Compound; Space group; Case; Theory; Remark; Transition level above valence band (+1/0) [eV]
Ta2Pd3Se8; Pbam, orthorhombic; substitutional W on the Ta site (W_Ta); ML-r²SCAN with HSE06 band edges; further charges may be stable; 0.98
AuAsO4; C2/c, monoclinic; substitutional Cl on the O site (Cl_O); ML-HSE06; further charges may be stable; 2.15